Machine-learning estimates for possibly hypothetical materials

ML-r2SCAN+rVV10 run on Rb3SbTe4 [Pnma] finished: hole mass = 1.58 m_e
ML-r2SCAN+rVV10 run on ordered SrI1.5Br0.5 [C2/m, #12] finished: hole mass = 1.79 m_e
ML-r2SCAN+rVV10 run on Te4H3ICl2O [P21/c] finished: hole mass = 0.99 m_e
ML-r2SCAN+rVV10 run on C13H13ClCaN2O2 [P-1, #2] finished: hole mass = 9.7 m_e
ML-r2SCAN+U+rVV10 run on CdTc2O8 [Pmc21, #26] finished: hole mass = 6.4 m_e
ML-r2SCAN+rVV10 run on ordered Ga0.25Al0.75N [Pmn21, #31] finished: hole mass = 1.55 m_e
ML-r2SCAN+U+rVV10 run on PtPbCl4 [P2/m, #10] finished: hole mass = 1.80 m_e
ML-r2SCAN+U+rVV10 run on KLiFeI2Br2 [P-1, #2] finished: hole mass = 6.2 m_e
ML-HSE06 with spin-orbit coupling where it matters, averaged at 300 K, over all directions run on Mn3CuS4 [I-42m, #121] finished: mean hole mass in HSE06 = 1.66 mₑ
ML-r2SCAN+rVV10 run on C22H28Br2N4O2PdS2 [P-1, #2] finished: hole mass = 13.6 m_e
ML-DFT (r2SCAN) run on CsSi4O3N2H4I [P-1, #2] finished: hole mass = 4.7 m_e
ML-DFT (r2SCAN) run on Tm6TaNbO14 [C2221, #20] finished: hole mass = 2.47 m_e